compound; symmetry; theory; predicted absorption onset relative to the band gap [eV]
triclinic C₁₈Cl₁₀BrFNNiS₁₀; P1; ML-r2SCAN+rVV10 shifted to the HSE06 gap; 0.058
rhombohedral Ga₇Sc₃Ca₂O₁₇; R3̄; ML-r2SCAN shifted to the HSE06 gap; 0.104
monoclinic ScThRb₃AsS₁₀; Pc; ML-r2SCAN+rVV10 shifted to the HSE06 gap; 0.190
Rb2LaUTe4; P2/m; ML-r2SCAN+rVV10 shifted to the HSE06 gap; 0.060
monoclinic CoNi₂F₆; P2₁/c; ML-r2SCAN+U shifted to the HSE06 gap; 0.356
LiVI3; C2/m; ML-r2SCAN+U shifted to the HSE06 gap; 0.190
monoclinic Au₂IBr; C2/c; ML-r2SCAN+rVV10 shifted to the HSE06 gap; 0.370
orthorhombic Pb₂SnS₃; Immm; ML-r2SCAN+rVV10 shifted to the HSE06 gap; 0.166
LiTlTe; P4/nmm; ML-r2SCAN+rVV10 shifted to the HSE06 gap; 0.465
rhombohedral HfY₃Tl₃Se₈; R3̄m; ML-r2SCAN shifted to the HSE06 gap; 1.103
monoclinic BaFr₄Si₃O₉; C2; ML-r2SCAN shifted to the HSE06 gap; 0.795
orthorhombic HfCO₄; P2₁2₁2₁; ML-r2SCAN shifted to the HSE06 gap; 0.115
orthorhombic NiC₆N₂H₄I₂; Pmc2₁; ML-r2SCAN+rVV10 shifted to the HSE06 gap; 0.265
triclinic Na₂As₅O₃S₂C₂N₂F₉; P1̄; ML-r2SCAN+rVV10 shifted to the HSE06 gap; 0.070
trigonal Nb₃SBr₆Cl; P3m1; ML-r2SCAN+rVV10 shifted to the HSE06 gap; 0.007
triclinic TaFeCu₂O₆; P1; ML-r2SCAN+U shifted to the HSE06 gap; 0.103
monoclinic TcSr₂F₈; C2/m; ML-r2SCAN shifted to the HSE06 gap; 0.925
K2CdCO4; I-4; ML-r2SCAN shifted to the HSE06 gap; 0.797
monoclinic Ba₄NiC₄N₈F₂; P2₁/c; ML-r2SCAN shifted to the HSE06 gap; 0.156
tetragonal EuSr₃Cl₈; I4/mmm; ML-r2SCAN+rVV10 shifted to the HSE06 gap; 0.458
K2LiScBr6; P21/c; ML-r2SCAN+rVV10 shifted to the HSE06 gap; 0.076
tetragonal SnCo₂Hf₂Te; P4̄m2; ML-r2SCAN+rVV10 shifted to the HSE06 gap; 0.403
orthorhombic Ta₂TiUO₁₀; Pbcm; ML-r2SCAN shifted to the HSE06 gap; 0.195
tetragonal EuCs₂Cl₄; I4/mmm; ML-r2SCAN shifted to the HSE06 gap + SOC; 0.178